None of the values below was calculated or measured; each is a machine-learned estimate of what the named method would yield. Some random noise has been added.

Going by ML-predicted r2SCAN, the segregation energy (minimum dopant energy over interface sites minus its energy within the semiconductor) for Zr at an interstitial site located at the Si(111)/Cu boundary (remark: an idealized interface) should be -0.6 eV.
Applied to one Al atom in place of a host Ge atom in the interfacial region of Pt3Sn/Ge(001) (remark: an idealized interface), ML-predicted r2SCAN gives the interface segregation energy (referenced to the dopant inside the semiconductor, negative if the best interface site attracts it) as -1.1 eV.
According to ML-predicted r2SCAN+rVV10, the separation energy per unit area (after relaxation, impurity kept on the side that minimizes the energy) for a film of Sn(100) on LaOBr(001) (matlockite structure) with B at 0.92 monolayer coverage at the interface (remark: this method failed a lab check: a work of adhesion's change between two substrates) equals 0.7 J/m².
Next is a film of Ta(110) on HfO2(001) (tetragonal zirconia structure) with Zr at an areal density of 3.9 nm^-2 at the interface (remark: not checked against measurements), where ML-predicted r2SCAN puts the relaxed work of separation at about 1.35 J/m2.
For reference, the ML-predicted r2SCAN relaxed separation work (lower of the values for leaving the impurity on the film or on the substrate) for baddeleyite-type HfO2(-111) coated with Cr(110), with an amount of Ti equivalent to 3/4 ML at the boundary (remark: not checked against measurements) is 2.2 J/m².
Result for a single F atom replacing O directly beside the Co_i defect in La2O3 (P-3m1), ML-predicted HSE06 level, pair binding energy (energy of the isolated neutral defects minus that of the neutral pair): about 0.54 eV.
Estimated stepwise interstitial binding energy for the Mo_i defect added to a cluster of three Sn substituted next to a vacancy in silicon (remark: all defects neutral) (ML-predicted HSE06): about 1.5 eV.
Using ML-predicted HSE06, we find that the binding energy (cost of moving the two defects far apart, all species neutral) for Pd occupying one Si site and the Au_i defect on neighbouring sites in silicon is 2.45 eV.
Based on ML-predicted HSE06, the pair binding energy (neutral charge states, negative if unbound) for the nearest-neighbour configuration of Ru substituting for Si and the N_i defect in SiGe (F-43m) is estimated at 0.98 eV.
